Rough figures, taken from calculations and perturbed at random.

Next is a BiClTe/HfS<sub>3</sub> heterobilayer (remark: this method failed a lab check: barrier for holes), where approximate r2SCAN+rVV10 with HSE06 band edges puts the hole barrier from HfS<sub>3</sub> into BiClTe at -0.58 eV.
As for Sb in place of P at the interface of In0.5Al0.5P on In0.5Ga0.5P(001) (1.55×10¹⁴ per cm²), the impurity segregation energy (interface minus bulk In<sub>0.5</sub>Al<sub>0.5</sub>P) with approximate DFT-HSE06 comes out at -0.2 eV.
If you need the solute-vacancy binding energy (positive = attractive) for Mg migration by the vacancy mechanism in Al (Fm-3m, fcc, on Al's site, paired with a vacancy of Al), approximate DFT-r2SCAN gives 0.09 eV.
In this work, the impurity segregation energy (interface minus bulk GaAs) for H_i at the Al<sub>0.5</sub>Ga<sub>0.5</sub>As/GaAs(001) heterointerface (incorporated dose: 1.56x10^14 at/cm2) at the approximate DFT-HSE06 level is about -0.03 eV.
Within approximate DFT-HSE06, the binding energy for neutral pair from neutral constituents (> 0 is attractive) for the Ta<sub>Hf</sub>-Al<sub>Hf</sub> complex in monoclinic HZO (Pc, chemically ordered alloy) comes to about 3.5 eV.
The predicted transition level ε(0/+) measured from the VBM for S on O's site next to Zr on Si's site in α-quartz SiO2 (P3221), using approximate DFT-HSE06, is 2.5 eV.
We report the approximate r2SCAN+rVV10 interfacial work of separation for Nb(110) on CaO(110) (rock salt structure) (remark: this method failed a lab check: a work of adhesion's change between two substrates) as 2.71 J m-2.
Approximate r2SCAN with HSE06 band edges puts the Schottky barrier Φ<sub>p</sub> for ErZn<sub>12</sub> deposited on 4H-SiC(0001) (remark: this method failed its lab check; 4f levels left out) at about 1.92 eV.
The binding energy for Fermi level at the valence band maximum (> 0 is attractive) obtained with approximate DFT-HSE06 for As on N's site next to Sc on Ga's site in wurtzite GaN (P63mc) is about 0.28 eV.
What does approximate DFT-HSE06 give for the transition level ε(3−/2−) measured from the VBM of the Vac<sub>Hf</sub>-W<sub>Hf</sub> complex in m-hafnium oxide (remark: W_Hf–v_Hf can rearrange into a lower defect)? about 4.11 eV.
The approximate r2SCAN+rVV10 with HSE06 band edges number for the Schottky barrier Φ<sub>n</sub> of trigonal Sb<sub>2</sub>Te(0001)/tetragonal CuInTe<sub>2</sub>(110) (remark: this method failed a lab check: a barrier's change between two metals on one substrate) is about 0.5 eV.
The entry for the H<sub>i</sub>-P<sub>C</sub> complex in 4H-silicon carbide (P6<sub>3</sub>mc) records the approximate DFT-HSE06 transition level ε(0/2+) measured from the VBM as about 1.0 eV.
The short answer is that the approximate DFT-HSE06 binding energy for neutral pair from neutral constituents (> 0 is attractive) for the Vac<sub>P</sub>-Mg<sub>Ga</sub> complex in cubic gallium phosphide (remark: v_P can rearrange into a lower defect) is 2.15 eV.
In approximate DFT-r2SCAN, the transition level ε(−/0) measured from the VBM associated with Ga on P's site in zinc-blende InP (F-43m) is 0.70 eV.
